These notes report only estimates from a machine-learned model of what the named methods would give, not calculations or measurements. Some random noise has been added.

In this work, the impurity-modified work of separation for the Ru(0001)/PbO(001) junction incorporating F at 7.4 atoms per nm² (remark: this method failed a lab check: a work of adhesion's change between two substrates) at the ML-predicted r2SCAN+rVV10 level is about 1.0 J/m2.
For the Ru(0001)/Al2SiO5(001) junction incorporating an amount of N equivalent to 1/3 ML (remark: not checked against measurements), the relaxed interfacial work of separation expected from ML-predicted r2SCAN is 0.6 J/m2.
When Pd(111) deposited over 8.9e14 B atoms per square centimetre on Nb2O5(111) (remark: this method failed a lab check: a work of adhesion's change between two substrates) is treated with ML-predicted r2SCAN+rVV10, the relaxed work of separation (cost per unit area of detaching the film, with the impurity on the more favourable face) is 1.63 J/m2.
Here the relaxed work of separation for RuAl(110) deposited over 1.0e15 Mg atoms per square centimetre on baddeleyite-structured ZrO2(111) (remark: this method failed a lab check: a work of adhesion's change between two substrates) is given by ML-predicted r2SCAN+rVV10 as 1.64 J/m2.
The ML-predicted r2SCAN value of the relaxed separation energy per unit area for the Ni(111)-on-Bi2O3(-101) interface carrying 8.3 atoms of N per square nanometre (remark: not checked against measurements) is 0.6 J/m2.
For tungsten carbide-structured TaN(10-10) coated with W(110), with N at a coverage of 3/4 ML at the boundary (remark: not checked against measurements), we find the ML-predicted r2SCAN relaxed work of adhesion to be 0.16 J/m2.
Evaluating the relaxed separation work (lower of the values for leaving the impurity on the film or on the substrate) for Cu(001) on α-cristobalite-structured SiO2(101) with 0.46 ML of Si trapped beneath the film (remark: not checked against measurements) with ML-predicted r2SCAN gives about 0.04 J/m2.
For Ir(111) on BaO-terminated BaSnO3(001) with F at an areal density of 8.8 nm^-2 where the two meet (remark: this method failed a lab check: a work of adhesion's change between two substrates), the work of separation after relaxation expected from ML-predicted r2SCAN+rVV10 is 0.98 J/m2.
Note on an overlayer of RuAl(110) on YB2(10-11) with 13.7 atoms/nm² of P at the buried interface (remark: this method has passed no lab check, and failed one on pairs that react): separation energy per unit area (after relaxation, impurity kept on the side that minimizes the energy) with ML-predicted r2SCAN+rVV10 is about 2.7 J/m2.
